Estimates, from a fitted model

For each compound: ML-estimated formation enthalpy [eV/atom]; ML-estimated highest optical mode frequency [THz]; ML-estimated thermal conductivity [W/mK]
TaBe$_{3}$AgS$_{6}$ = -0.99 18.9 2.0
Ba3GaSe4Br = -1.95 7.68 0.71
H$_{8}$PbO$_{8}$ = -0.74 87.9 1.4
ZnGeO$_{3}$ (R-3c, #167) = -1.92 22.0 7.5
Na$_{0.98}$Fe$_{0.8}$Co$_{0.2}$O$_{2}$ (R-3m, #166) = -1.78 18.2 5.2
ScSbO$_{4}$ = -2.65 24.0 28
K3H6B = -0.36 66.8 1.8
EuInO$_{3}$ = -2.72 18.2 6.7